Estimated by a model fitted to DFT

formula	functional	work of separation [J/m²]
Fm-3m CaF2(110) on F-43m YNiSb(110)	ML-estimated r2SCAN+rVV10	0.9
ZnO2H2(001)/CdUO4(010) interface	ML-estimated r2SCAN+rVV10	0.7